Compound	Space group	Method	Shear elastic modulus [GPa]
C12H14N2O	P21, monoclinic	ML-r2SCAN+rVV10	5.3